These notes report only estimates from a machine-learned model of what the named methods would give, not calculations or measurements. Some random noise has been added.

Estimated binding energy of the added interstitial for the defect in diamond cubic Si (Fd-3m) made by adding one niobium atom in an interstitial position to a vacancy with two Be on neighbouring lattice sites (remark: all defects neutral) (ML-DFT-HSE06): 2.61 eV.
The short answer is that the ML-DFT-HSE06 complex binding energy (isolated defects minus complex) for neutral pair from neutral constituents for the Bi–N complex (Bi(Ge)–N(i)) in zinc-blende SiGe (ordered alloy structure) is 1.27 eV.
If you need the interstitial binding energy (relative to the existing neutral cluster and a distant neutral interstitial, positive if bound) for one ruthenium atom in an interstitial position bound to the dopant-decorated vacancy BV in diamond-cubic germanium (Fd-3m), ML-DFT-HSE06 gives 4.30 eV.
Estimated capture energy (drop in energy on adding one neutral interstitial to the neutral cluster) for a single sulfur interstitial trapped by a vacancy decorated with four B on adjacent substitutional sites in α-germanium (ML-DFT-HSE06): about 4.7 eV.
For La on Ge's site next to Zr on Si's site in zinc-blende SiGe (F-43m, an ordered alloy), the ML-DFT-HSE06 binding energy Eb for neutral pair from neutral constituents (> 0 is attractive) is 2.68 eV.
Evaluating the pairing energy (neutral pair from neutral constituents, positive if bound) for Co on Ge's site next to interstitial C in zinc-blende SiGe (F-43m, an ordered alloy) with ML-DFT-HSE06 gives about 1.85 eV.
Turning to Te on Si's site next to interstitial Pd in diamond cubic Si (Fd-3m), the ML-DFT-HSE06 association energy (> 0 is attractive) for neutral pair from neutral constituents amounts to about 0.56 eV.
The binding energy (> 0 is attractive) for neutral defects for Cr on Si's site next to P on Ge's site in zinc-blende SiGe (F-43m, an ordered alloy), according to ML-DFT-HSE06, is 1.9 eV.
Estimated binding energy (positive if they attract) (between neutral defects) for Ba on Si's site next to C on Si's site in diamond cubic Si (Fd-3m) (ML-DFT-HSE06): 1.82 eV.
Within ML-DFT-HSE06, the binding energy (positive if they attract) (between neutral defects) for interstitial Mo next to interstitial Ni in diamond cubic Si (Fd-3m) comes to 0.9 eV.
The ML-DFT-HSE06 number for the stepwise interstitial binding energy of the Na_i defect trapped by a monovacancy with two N substituted in its first shell in diamond-cubic Ge (Fd-3m) (remark: all defects neutral) is about 3.03 eV.
Q: What is the ML-DFT-HSE06 binding energy (neutral defects, energy cost of separating the pair) for Pd on Si's site next to interstitial Al in zinc-blende SiGe (F-43m, an ordered alloy)? A: 2.2 eV.
The overall cluster binding energy (all species neutral, positive when more stable than the fully separated parts) for a cluster of two N and two Si substituted next to a vacancy in Ge, according to ML-DFT-HSE06, is 3.3 eV.
